Values estimated by a neural network for possibly hypothetical materials (not simulated directly):

When hexagonal CdSe (10-10) with a hexagonal V2AlC (0001) overlayer is calculated with ML-r²SCAN+rVV10 (remark: this method failed a lab check), the interface separation energy is 2.4 J/m^2.

When orthorhombic Cs2S3 (110) with a TiSi2 (001) (Fddd) overlayer is calculated with ML-r²SCAN+rVV10 (remark: this method failed a lab check), the interface separation energy is 0.9 J/m^2.

When orthorhombic Zn2SnO4 (010) [spinel (110)] with a rock-salt NbN (100) overlayer is calculated with ML-r²SCAN+rVV10 (remark: this method failed a lab check), the interface separation energy is 2.7 J/m^2.

When chalcopyrite CuAlTe2 (110) with a tetragonal PaAs2 (001) overlayer is calculated with ML-r²SCAN+rVV10 (remark: this method failed a lab check), the interface separation energy is 0.6 J/m^2.

We ran ML-r²SCAN+rVV10 on tetragonal Sr4As2O (110) with a L12 VRh3 (111) overlayer (remark: this method failed a lab check) and found that its interface separation energy is 1.4 J/m^2.

When Fm-3m Cu(110) on P-43n Ag3PO4(110) is calculated with ML-r²SCAN+rVV10 (remark: this method failed a lab check), the interface separation energy is 2.0 J/m^2.

When P63/mmc InGaO3(0001) on P63/mmc La(0001) is calculated with ML-r²SCAN+rVV10 (remark: this method failed a lab check), the interface separation energy is 3.7 J/m^2.

When rhombohedral CuGaO2 (01-12) with a bcc Cr (110) overlayer is calculated with ML-r²SCAN+rVV10 (remark: this method failed a lab check), the interface separation energy is 2.5 J/m^2.